Approximate values from a learned model for possibly hypothetical materials.

Ba2LaSbO6 [R-3, No. 148] by ML-DFT (r2SCAN) => predicted band gap in the presence of spin-orbit coupling 4.87 eV
SmCrO4Br [C2/m, No. 12] by ML-hybrid DFT (HSE06) (remark: 4f levels left out) => predicted band gap in the presence of spin-orbit coupling 1.92 eV
Si10H4Pd2I2O2 [C2/c] by ML-r²SCAN+rVV10 => predicted band gap in the presence of spin-orbit coupling 0.45 eV
Rh8Ge3As3 [C2/m, No. 12] by ML-DFT (r2SCAN) => predicted band gap in the presence of spin-orbit coupling 0.00 eV
Pd6AgSe3 [P21/m] by ML-DFT (r2SCAN) => predicted band gap in the presence of spin-orbit coupling 0.00 eV
AlLiCu [P4/nmm, No. 129] by ML-DFT (r2SCAN) => predicted band gap in the presence of spin-orbit coupling 0.00 eV
C11H11NO6 [P-1, No. 2] by ML-DFT (r2SCAN) => predicted band gap in the presence of spin-orbit coupling 2.57 eV
Zn3Si2GeF18 [P-31c, No. 163] by ML-hybrid DFT (HSE06) => predicted band gap in the presence of spin-orbit coupling 7.70 eV
Rb3Pb2US6 [C2/m] by ML-r²SCAN+rVV10 => predicted band gap in the presence of spin-orbit coupling 1.24 eV
KZrTe2 [R3m, No. 160] by ML-r²SCAN+rVV10 => predicted band gap in the presence of spin-orbit coupling 0.00 eV
ScIrPtZn [F-43m] by ML-DFT (r2SCAN) => predicted band gap in the presence of spin-orbit coupling 0.00 eV
Fr6Sb2Pt3S4O18 [I-42d, No. 122] by ML-DFT (r2SCAN) => predicted band gap in the presence of spin-orbit coupling 2.40 eV
Sr4SnGe4Pb3O20 [Immm, No. 71] by ML-hybrid DFT (HSE06) => predicted band gap in the presence of spin-orbit coupling 2.46 eV
TlInO2 [Ima2, No. 46] by ML-hybrid DFT (HSE06) => predicted band gap in the presence of spin-orbit coupling 2.36 eV
Ca5Sb2F19 [P-1, No. 2] by ML-DFT (r2SCAN) => predicted band gap in the presence of spin-orbit coupling 1.24 eV
Cd4GeS6 (cadmium thiogermanate) [Cc, No. 9] by ML-r²SCAN+rVV10 => predicted band gap in the presence of spin-orbit coupling 1.69 eV